Estimates for ideal, clean interfaces

compound  functional  remark  work of separation W_sep [J/m^2]
film of hexagonal Co(101̄1) on V₆Si₅(110)  estimated r2SCAN+rVV10  -  4.68
P63/mmc Mg(10-10) on P63/mmc InSe(0001)  estimated r2SCAN+rVV10  this method failed a lab check: work of separation  0.39
Pm-3m TmAu(111) on Ibam V6Si5(110)  estimated r2SCAN+rVV10  -  2.95
P6/mmm LaZn5(11-21) on P63/mmc TiSe(10-10)  estimated r2SCAN+rVV10  -  1.5
film of V₂GaC(0001) on NbO(100)  estimated r2SCAN+rVV10  -  4.33
film of TiSi(001) on CaMg₂N₂(101̄1)  estimated r2SCAN+rVV10  this method failed a lab check: work of separation  1.87
film of hexagonal MoTe₂(0001) on AgScO₂(112̄0)  estimated r2SCAN+rVV10  -  0.43
P4/nmm InBi(001) on P-4m2 InGaSb2(100) [zincblende (110)]  estimated r2SCAN+rVV10  this method failed a lab check: work of separation  0.42
Pmmn Ag3Sn(100) on F-43m VFeSb(110)  estimated r2SCAN+rVV10  this method failed a lab check: work of separation  2.17
Pnnm NiSb2(010) on P63/mmc LiNbO2(0001)  estimated r2SCAN+rVV10  this method failed a lab check: work of separation  0.74
film of ThRh₃(100) on MgSiAs₂(001)  estimated r2SCAN+rVV10  this method failed a lab check: work of separation  4.28
film of Cu(111) on Ag₂ZnSiS₄(010)  estimated r2SCAN+rVV10  this method failed a lab check: work of separation  1.19
film of Hf₅Al₃N(101̄1) on Na₂S(111)  estimated r2SCAN+rVV10  this method failed a lab check: work of separation  0.92
film of Ru₂Si(010) on HfSi₂(010)  estimated r2SCAN+rVV10  -  4.44
film of Fe(110) on Co₂B(110)  estimated r2SCAN+rVV10  -  4.75
film of Ir(111) on Re-terminated ReB₂(0001) (rhenium diboride type)  estimated r2SCAN+rVV10  this method has passed no lab check, and failed one on pairs that react  5.6